Neural-network predictions for real and hypothetical materials

We ran ML-r2SCAN+rVV10 on Ca3Co3Bi19Pd6 in P-42m and found that its volume-normalised absorption cross-section of a small spherical particle in water over 700–1350 nm is 4.05 μm²/μm³.

We ran ML-DFT-r2SCAN on LaSc3In12Ir3Rh in F-43m, #216 and found that its volume-normalised absorption cross-section of a small spherical particle in water over 700–1350 nm is 4.92 μm²/μm³.

When YScCuAg in F-43m, #216 is calculated with ML-DFT-r2SCAN, the volume-normalised absorption cross-section of a small spherical particle in water over 700–1350 nm is 8.25 μm²/μm³.

We ran ML-DFT-r2SCAN on La2YSb5 in I4/mmm, #139 and found that its volume-normalised absorption cross-section of a small spherical particle in water over 700–1350 nm is 6.16 μm²/μm³.

When HfCrB2 in Amm2, #38 is calculated with ML-DFT-r2SCAN, the volume-normalised absorption cross-section of a small spherical particle in water over 700–1350 nm is 3.65 μm²/μm³.

We ran ML-DFT-r2SCAN on Mg3Zr2AgHgGe3 in P3m1, #156 and found that its volume-normalised absorption cross-section of a small spherical particle in water over 700–1350 nm is 5.09 μm²/μm³.

When Au6SnGe in I4/mmm, #139 is calculated with ML-DFT-r2SCAN, the volume-normalised absorption cross-section of a small spherical particle in water over 700–1350 nm is 3.39 μm²/μm³.

We ran ML-DFT-r2SCAN on PdSnAs in Pmn21 and found that its volume-normalised absorption cross-section of a small spherical particle in water over 700–1350 nm is 4.20 μm²/μm³.

When La12VGe5P2Se10 in C2/m, #12 is calculated with ML-r2SCAN+rVV10, the volume-normalised absorption cross-section of a small spherical particle in water over 700–1350 nm is 5.82 μm²/μm³.

When Ti5WPd4 in P4/mmm, #123 is calculated with ML-DFT-r2SCAN, the volume-normalised absorption cross-section of a small spherical particle in water over 700–1350 nm is 5.12 μm²/μm³.

We ran ML-DFT-r2SCAN on V2Cr2Al in R-3m, #166 and found that its volume-normalised absorption cross-section of a small spherical particle in water over 700–1350 nm is 4.16 μm²/μm³.

When Cr2NiZr6 in P42/mnm, #136 is calculated with ML-DFT-r2SCAN, the volume-normalised absorption cross-section of a small spherical particle in water over 700–1350 nm is 4.17 μm²/μm³.